Surrogate-model predictions

Compound, Symmetry, System, Method, Remark, Result
zinc-blende ZnSe, -, Au_i in the -1 charge state, ML-estimated r2SCAN, -, long-range migration barrier 0.85 eV
monoclinic HfO2, -, one Cu atom in an interstitial position paired with the N interstitial at nearest-neighbour distance, ML-HSE06, -, binding energy (attraction positive) for Cu_i(+1) + N_i(0) → Cu_i–N_i(+1) 0.82 eV
SiC, -, "+1 state of interstitial Ru, 4H", estimated HSE06, -, migration energy 2.46 eV
HfZrO4, Pc, "As on O's site next to Be on Zr's site, an ordered alloy", ML-estimated HSE06, shallow levels aren't counted, -1/-3 ionization level above the VBM 3.25 eV